Estimates, from a fitted model

For each compound: ML-estimated band gap [electron-volts]; ML-estimated Debye temperature [K]; ML-estimated thermal conductivity [W/m·K]; ML-estimated melting point [kelvins]
YTa0.9Nb0.1O4 (No. 13) 4.83 460 3.19 2225
B3 Ir1 O7 Rb1 2.44 330 3.39 1181
Cd1 Se4 V2 0.77 220 2.24 1421
Mn0.96Hf0.04O 3.87 490 5.5 1961
Zn2.62Cd0.38P2 (No. 137) 1.21 320 2.68 1296
GeLi0.5Pb0.35S4Sr1.4 2.57 250 0.73 1235
Ag1 B1 O4 Si1 4.47 490 3.22 1305
Cs2 Nb1 Te4 Tl1 1.51 100 0.436 990
Bi1 Eu1 Fe2 O6 1.89 380 3.10 1541
RbInHg2Se4 1.84 140 0.447 927
Cd1 O4 Sc2 4.60 490 7.2 2269
Cd1 La2 O10 Ti3 3.28 470 1.48 1811
Br1 Eu1 Ge1 O3 2.90 290 3.46 1411
Ag1 Cd2 In1 S4 1.87 210 2.00 1335
Ca1 Mg6 S13 Si3 3.96 400 1.85 1447
Ga0.4In0.6N 1.61 460 31.4 1738
SnH5CI2.43Cl0.57P2 1.94 150 1.00 492
Cd0.5In2.25Cu0.025Ag0.225Te4 0.74 160 0.88 1006
Ge2 H6 O1 5.69 240 3.86 282
Sn0.75Pt0.25O2 2.63 490 26.0 1836
Na0.97K0.03V2O5 0.87 430 3.01 1211
Cr1 F8 Na9 O8 W2 3.69 360 1.64 1064
Cs2AgBiBr2.6Cl3.4 2.52 150 0.362 803
Cs2BaGe2.88Si0.12S8 3.25 190 0.63 1036